Crystal; Symmetry; Functional; Bulk modulus [GPa]
Ag4ScLa3Se8; Cm, #8; ML-r2SCAN+rVV10; 60